Surrogate-model predictions

diamond cubic Si in Fd-3m, #227, manganese-silver pair (Mn_i–Ag_Si)
functional: ML-estimated HSE06
binding energy (positive if they attract) (between neutral defects): 2.03 eV

rhombohedral LaAlO3 in R-3c, Al on La's site next to Ca on La's site
functional: estimated HSE06
binding energy (positive if they attract) (Al_La(+2) + Ca_La(0) → Al_La–Ca_La(+2)): 0.53 eV